orthorhombic SnSeO (space group Pnma); ML-r2SCAN+rVV10; density: 5.91 g cm⁻³
orthorhombic Ca2MgAgTe4 (space group Fmm2); ML-r2SCAN+rVV10; density: 5.08 g cm⁻³
trigonal Si30BTi28N (space group P3); ML-r²SCAN; density: 4.24 g cm⁻³
monoclinic CrGa2La3O9 (space group C2); ML-r²SCAN; density: 7.06 g cm⁻³
tetragonal InAg7Sr2 (space group P-4m2); ML-r²SCAN; density: 7.34 g cm⁻³
MgHg24Be5Se30 (space group C2); ML-HSEsol; density: 7.85 g cm⁻³
monoclinic Au6Pd3Er3Ca16Ba8 (space group P2/m); ML-r²SCAN; density: 4.49 g cm⁻³
monoclinic FeNbAgS4 (space group P2/c); ML-r2SCAN+U; density: 4.66 g cm⁻³